All results below come from a machine-learned surrogate that estimates what the named method would give; none is a calculation or measurement. Some random noise has been added.

The ML-predicted HSE06 prediction for the binding energy (positive if they attract) (between neutral defects) of interstitial S next to interstitial Zn in ZrSiO4 (I41/amd) is 3.17 eV.
System: the vacancy-dopant cluster Zn2AlV in α-Ge (remark: all defects neutral); functional: ML-predicted HSE06; cumulative binding energy: 2.2 eV.
Density functional theory with ML-predicted r²SCAN+rVV10 puts the work of separation for TaN(110) (rock salt structure) coated with CuAu(101), with 0.83 ML of O at the boundary (remark: this method has passed no lab check, and failed one on pairs that react) at 0.46 J/m2.
System: Sb substituting for Si where Ga meets Si(100) (remark: an idealized interface); functional: ML-predicted r2SCAN; segregation energy: about -0.9 eV.
At the ML-predicted r2SCAN level, the segregation energy (best interface site versus semiconductor bulk, negative values favour pile-up) for an interface between TaB (relaxed from COD 2310099) and Si(110) containing As on the Si sublattice (remark: an idealized interface) is about -1.0 eV.
The ML-predicted r2SCAN prediction for the dopant segregation energy (positive if the dopant prefers the semiconductor interior to every interface site) of an interface between Rh and SiGe(100) containing a single Na interstitial (remark: an idealized interface) is -2.53 eV.
The ML-predicted HSE06 result for the binding energy (positive if they attract) (between neutral defects) of Nbᵢ-Mo_Ti in rutile TiO₂ is 2.4 eV.
For In(101) bonded to TiSi-terminated Ti₅Si₃(101̄1) (Mn5Si3 structure) with a sheet density of 1.1e15 F atoms per cm² in between (remark: this method has passed no lab check, and failed one on pairs that react), we find the ML-predicted r²SCAN+rVV10 interfacial work of separation (both surfaces relaxed, impurity retained by the one that binds it more strongly) to be 0.62 J/m2.
If you need the binding energy (positive if they attract) (between neutral defects) for Zr on Si's site next to interstitial Pd in zinc-blende SiGe (F-43m, an ordered alloy), ML-predicted HSE06 gives 1.10 eV.
